Crystal & Space group & System & Theory & Remark & Result \\
\hline
melt-quenched amorphous (TiO2)0.795(Nb2O5)0.205 & - & - & ML-r²SCAN+rVV10 & a learned potential made the glass & mass density (ρ) 4.2 g/cm^3 \\
Pt(001) on TaSi2(0001) (C40 structure) & - & - & ML-r²SCAN+rVV10 & this method failed a lab check & work of separation (WoS) 5.4 J m-2 \\
NbC(100)/TiS3 monolayer junction & - & - & ML-r²SCAN+rVV10 & - & rigid work of separation 0.8 J m-2 \\
RbB4CN3 & Cmcm & (010) surface & ML-r²SCAN+rVV10 & - & IP 1.3 eV \\
CsK4RbB2S6 & Pmmn & - & ML-r²SCAN+rVV10 & - & G 10 GPa \\
PbTiO3(100) [P4mm] with a TaP(001) [I4_1md] overlayer & - & - & ML-r²SCAN+rVV10 with HSE06 band edges & this method failed a lab check & barrier height ΦBn 0.3 eV \\
monoclinic Ge1 Hf1 S3 & #11 & - & ML-r²SCAN & - & incompressibility 26 GPa \\
triclinic Ba1 Bi4 K1 Pt1 Rh3 & #2 & (-241) surface plane & ML-RPBE & - & adsorption energy of atomic oxygen at the GGA-RPBE level 0.4 eV \\